# Output of a DFT surrogate (not first-principles results)

Calculations on AlAs0.6875P0.3125/GaAs0.6875P0.3125 on GaAs(001) with ML-HSE06 + SOC (remark: this method failed a lab check) yield an electron barrier from the first layer into the second of 0.2 eV.
Calculations on amorphous Si85Mg15 oxynitride with 40% N with ML-r2SCAN+rVV10 (remark: a learned potential made the glass) yield a Young's modulus of 139 GPa.
With ML-r2SCAN+rVV10, we obtain for amorphous scandium tantalum oxide (Sc0.63Ta0.37O1.87) (remark: a learned potential made the glass) a Young's modulus of 123 GPa.
With ML-r2SCAN+rVV10 with HSE06 band edges, we obtain for Pnnm FeAs2(010) on Fm-3m Li3Sb(110) a valence offset (film less substrate) of -0.6 eV.
Calculations on a neutral Cd vacancy in Cs2CdPdCl6 (I4/mmm) (Cd-rich) with ML-r2SCAN+rVV10 yield a formation energy of 4.0 eV.
Calculations on an IrO2/AlN (000-1) stack with ML-DFT-r2SCAN yield an interface energy of -3.8 J/m².
Calculations on CeNb2S9 (P21/m) with ML-rVV10 yield a formation energy of -1.1 eV/atom.
Calculations on the (110) facet of ZnSr2N2 (I4/mmm) with ML-DFT-r2SCAN yield an ionization energy of 3.3 eV.
With ML-DFT-r2SCAN, we obtain for NbFePd6 (Pmm2) a plasma frequency of 3.0 eV.
Calculations on GaKGeSe4 (P21) with ML-DFT-r2SCAN yield an estimated band gap of 2.2 eV.
Calculations on Al and Mg on each other's sites in MgAl4 (Cm) (charge: 0) with ML-DFT-r2SCAN yield an energy to exchange two nearby atoms of 0.2 eV.
With ML-r2SCAN+rVV10 with HSE06 band edges, we obtain for a Sr-for-Hg substitution (Sr_Hg) in HgSe (P3221) (remark: further charges may be stable) a transition level above valence band (+1/0) of 0.1 eV.
With ML-DFT-r2SCAN, we obtain for a dilute W solute in Ti (P63/mmc) a heat of solution from its element of 0.8 eV.
With ML-DFT-r2SCAN, we obtain for a MnB/AlN (10-10) stack an interface energy of 3.8 J/m².
With ML-PBE0, we obtain for Ba2YSbO6 (P-3m1) a static dielectric constant of 22.
With ML-DFT-r2SCAN, we obtain for Sn3Ga4Mg5La8 (F-43m) a bulk modulus of 49 GPa.
Calculations on a-Si28.9B9.6O40N21.5 with ML-r2SCAN with HSE06's shift (remark: a learned potential made the glass; this method failed a lab check) yield an estimated Tauc gap of 5.4 eV.
Calculations on a TiB2/Ga2AsP (110) stack with ML-DFT-r2SCAN yield an interface energy of 2.0 J/m².
With ML-r2SCAN+rVV10 with HSE06 band edges, we obtain for P63/mmc Tc(0001) on P-3c1 Mg4Ta2O9(0001) (remark: this method failed a lab check) an electron barrier of 1.9 eV.
Calculations on ThCeBa2As4 (Imma) with ML-r2SCAN+rVV10 yield a mean electron effective mass of 13 m_e.
With ML-r2SCAN+rVV10, we obtain for Cd5Zn15Be4As16 (P4/mmm) a formation energy of -0.2 eV/atom.
With ML-DFT-r2SCAN, we obtain for a-Al2O3 covered by crystalline IrNi, interfacial oxygen 4.5 nm⁻² (remark: a learned potential made the glass; this method failed a lab check) an effective work function of 5.8 eV.
Calculations on Mn2MgC (P63/mmc) with ML-DFT-r2SCAN yield a formation energy of 0.0 eV/atom.
Calculations on a-Ge-Te-As-Se (29 at.% Te, 21 at.% As and 21 at.% Se, balance Ge) with ML-r2SCAN+rVV10 (remark: a learned potential made the glass) yield a Young's modulus of 23 GPa.